compound; symmetry; method; remark; top optical phonon [cm⁻¹]
rhombohedral Ga2Mg3Pd2; R-3m; ML-r2SCAN; without LO-TO splitting; 277
trigonal AgTe2Tm; P3m1; ML-r2SCAN; without LO-TO splitting; 154
monoclinic Mo6O24Rb8Th; C2/c; ML-r2SCANh; without LO-TO splitting; 974
Ba4As2Se; Fd-3m; ML-r2SCAN+rVV10; without LO-TO splitting; 164